These calculated values have been blurred a little, so none is exact

approximate hybrid DFT (HSE06) predicts that a magnesium-on-hafnium substitution next to copper at an interstitial site (Mg_Hf–Cuᵢ) in baddeleyite-type hafnia has a binding energy of the complex (positive means attraction) for (Mg_Hf–Cuᵢ)′′′ from Mg_Hf′′ + Cuᵢ′ of 0.37 eV.